Rough figures, taken from calculations and perturbed at random

We ran approximate HSE06 on a complex of sulfur substituting for oxygen and a F_i interstitial in monoclinic HfO2 (P21/c) (remark: S_O–F_i(+3) can rearrange into a lower defect; S_O–F_i can rearrange into a lower defect; the host may rearrange around S_O–F_i(+3); F_i can rearrange into a lower defect) and found that its binding energy of the complex formed via S_O(+4) + F_i(-1) → S_O–F_i(+3) is 2.3 eV.